ML estimates for materials that may not exist (not calculations).

ML-r2SCAN meta-GGA gives Sr3Ca2Y4O11 (P6_3/mmc) a κ_L (avg., isotopically pure, 300 K, r2SCAN-BTE) of 4.2 W m-1 K-1. ML-DD-RSH-CAM predicts that H vacancy in LiBH4 (P42/nmc) (remark: further charges may be stable) has a trap level E_t − E_v (-1/0) of 7.24 eV. ML-r2SCAN meta-GGA gives KCuMnSe3 (P2_1/m) a shear modulus of 15.7 GPa. ML-r²SCAN+rVV10 predicts that the Cu3Au (111)–polar orthorhombic hafnia-structured HfO2 (100) interface (remark: this method failed a lab check) has a work of separation W_sep of 0.88 J/m^2. ML-r2SCAN meta-GGA gives Co14BPd3Pt2 (P-1) an E_f of 0.00 eV per atom. ML-r²SCAN+rVV10 with HSE06 band edges gives V2B3 (010) deposited on ferroelectric orthorhombic HfO2 (100) (remark: this method failed a lab check) an n-type SBH of 1.85 eV. ML-r2SCAN meta-GGA predicts that BaSn(PO4)2 (C2/c) (remark: without LO-TO splitting) has a maximum zone-center phonon frequency (no LO-TO splitting) of 1200 cm-1. ML-HSE06 with spin–orbit coupling predicts that the GaAsP (P fraction 0.125)/ZnMgS (Zn fraction 0.25) heterojunction on a (001) GaAs substrate (remark: this method failed a lab check) has a CBM of Zn0.25Mg0.75S relative to GaAs0.875P0.125 of 0.34 eV.